Compound & Space group & Theory & Result \\
\hline
SrSn5Te6 & P-1 & ML-r2SCAN+rVV10 & electron effective mass 0.189 m₀ \\
Sr4Ca2V5MoO18 & P4/mmm & ML-DFT-r2SCAN & predicted band gap 0.00 eV \\